Please note that all values here are machine-learned estimates of the indicated method's results, not actual calculations or measurements. Some random noise has been added.

Question: For Ba(110) on LaB6(111) (calcium hexaboride structure) with 9.4e14 O atoms per square centimetre trapped beneath the film (remark: not checked against measurements), what is the relaxed work of separation in estimated r2SCAN? Answer: 1.05 J/m2.
Within the estimated HSE06 approximation, the pair binding energy (energy of the isolated neutral defects minus that of the neutral pair) for Sr on the Si sublattice directly beside Mg occupying one Si site in Si takes the value 2.0 eV.
Modelling Ge on the Cd sublattice directly beside a single vanadium interstitial in CdTe with estimated HSE06, one finds that the pair dissociation energy (energy needed to split the neutral pair into isolated neutral defects) is 1.6 eV.
The entry for Pd(001) on ZrO2(-111) (baddeleyite structure) with 13.5 atoms/nm² of Mn between them (remark: not checked against measurements) records the estimated r2SCAN relaxed separation work as 1.94 J/m2.
Our estimated r2SCAN estimate of the segregation energy (best interface site versus semiconductor bulk, negative values favour pile-up) for the B-on-Si substitution located at the Si(110)/Au boundary (remark: an idealized interface) is -0.24 eV.
For P substituting for C and Nb at a site normally held by C side by side in diamond, the pairing energy (isolated neutral defects minus neutral pair, positive if bound) expected from estimated HSE06 is about 1.0 eV.
Method: estimated r2SCAN; property: interface segregation energy; structure: Sn on the Si sublattice placed at the Tm-on-SiGe(001) interface (remark: an idealized interface); value: -0.4 eV.
Note on a single Be2AlV defect in Si: cluster binding energy (isolated neutral vacancy and dopants minus the neutral cluster) with estimated HSE06 is 4.5 eV.
